BiNiIO6 (P-31c) was studied in ML-r²SCAN, where its mean electron effective mass equals 0.76 m_e.
Within ML-r²SCAN, MnPaO5 (C2) is found to have a mean electron effective mass of 4.9 m_e.